A fitted model's guesses for possibly hypothetical materials (not calculations)

ML-r²SCAN+rVV10 with HSE06 band edges run on Cu(100)/FeBO3(10-14) Schottky contact (remark: this method failed a lab check) finished: Schottky barrier height for electrons = 1.1 eV
ML-r²SCAN+rVV10 run on Mn8B12O25 [Cm] finished: bulk modulus K = 150 GPa
ML-r2SCAN run on crystalline AuRe/amorphous HfO2, with 4.5 O/nm² at the interface (remark: a learned potential made the glass; this method failed a lab check) finished: WF_eff = 5.3 eV
ML-r2SCAN run on ordered CoSn0.25Ge0.75 [#146] finished: G = 78 GPa